Estimates, from a fitted model

For each compound: ML-estimated volume per atom [Å³]; ML-estimated Young's modulus [GPa]
CoH6N4O6, 9.67, 26.4
LiCoBP2O11, 12.30, 63
Mn3Ce2Ge5, 18.47, 131
KC5O5N2H5, 10.78, 20.9
F-43m ZrMnPd4, 15.62, 187
AlSeO3Cl, 16.04, 55
P21/c C10H28Cl4N2Pb, 10.49, 13.6
RuSc2Al2Sr5ClO13, 13.44, 164
TeNBr, 26.2, 25.1
Cd2Sb2H10CCl2O11, 11.82, 34.7
Hg4Ba2H6IO4, 17.35, 30.9
Pd2CuY, 16.74, 137
ZrBr6Cu3Se2, 25.9, 30.0
Mo2ErAgO8, 13.37, 82
W6Na6Se2S25, 23.6, 24.2
Zn2Ce3I2, 30.2, 50
Ag3Li3Al2F12, 11.65, 69
LiRb2H10ClO10, 11.31, 23.4
Fe3Sb4(OF)6, 14.84, 69
CoLu7I12, 35.4, 28.5
P63mc Tl6CoS4, 26.1, 23.7
GaNi2Sn, 14.07, 108
Bi0.95Sb0.05I, 39.4, 19.4
Gd3Si7, 18.49, 121